ML estimates for real and hypothetical materials (not calculations):

[ML-r2SCAN+rVV10] C10H4CuN5O2 (P-1, #2): mean electron effective mass = 4.7 m_e